Learned estimates of DFT results for real and hypothetical materials (not calculations)

Calculations on Fr₃V₂I₉ (P6₃/mmc) (300 K) with ML-r2SCAN+U+rVV10 yield an anharmonic phonon line width in % of frequency (heat-capacity-weighted average) of 4.99.
With ML-r2SCAN+rVV10, we obtain for Zn9SiAs7P (P21) (at 300 K) an anharmonic phonon line width in % of frequency (heat-capacity-weighted average) of 3.14.
Calculations on La₃AgGeS₇ (P6₃) (300 K) with ML-r2SCAN+rVV10 yield an anharmonic phonon line width in % of frequency (heat-capacity-weighted average) of 1.80.
With ML-r²SCAN, we obtain for AlGaSbAs (P1) (300 K) an anharmonic phonon line width in % of frequency (heat-capacity-weighted average) of 0.41.
With ML-r²SCAN, we obtain for Ba₂PrSbO₆ (P2₁/c) (300 K) an anharmonic phonon line width in % of frequency (heat-capacity-weighted average) of 3.76.
With ML-r2SCAN+U, we obtain for ZnNi2F6 (P-31m) (at 300 K) an anharmonic phonon line width in % of frequency (heat-capacity-weighted average) of 1.87.
With ML-r2SCAN+U+rVV10, we obtain for IrV₂Cl₇ (P2₁/m) (300 K) an anharmonic phonon line width in % of frequency (heat-capacity-weighted average) of 1.53.
With ML-r²SCAN, we obtain for Tm₄Al₂GeO₁₁ (C2/m) (300 K) an anharmonic phonon line width in % of frequency (heat-capacity-weighted average) of 1.99.
Calculations on AuSc₃O₆ (Pbca) (300 K) with ML-r²SCAN yield an anharmonic phonon line width in % of frequency (heat-capacity-weighted average) of 1.97.
Calculations on TiRhSb (F4̄3m) (300 K) with ML-r²SCAN yield an anharmonic phonon line width in % of frequency (heat-capacity-weighted average) of 0.46.
With ML-r2SCAN+U, we obtain for Sr2MoO4 (Pbca) (at 300 K) an anharmonic phonon line width in % of frequency (heat-capacity-weighted average) of 2.85.
Calculations on AlInB₂O₆ (P2₁2₁2₁) (300 K) with ML-r2SCAN+U yield an anharmonic phonon line width in % of frequency (heat-capacity-weighted average) of 1.08.
With ML-r²SCAN, we obtain for Ba₂Y₂O₅ (P4/mmm) (300 K) an anharmonic phonon line width in % of frequency (heat-capacity-weighted average) of 7.36.
With ML-r²SCAN, we obtain for Y₂Cu₆P₃Au₃Se₁₂S₄ (R3) (300 K) an anharmonic phonon line width in % of frequency (heat-capacity-weighted average) of 7.23.
With ML-r²SCAN, we obtain for Ra₂Mg₃F₁₀ (R3) (300 K) an anharmonic phonon line width in % of frequency (heat-capacity-weighted average) of 4.43.
Calculations on Ac₃Ho₃Al₁₀O₂₄ (P4/mmm) (300 K) with ML-r²SCAN yield an anharmonic phonon line width in % of frequency (heat-capacity-weighted average) of 1.66.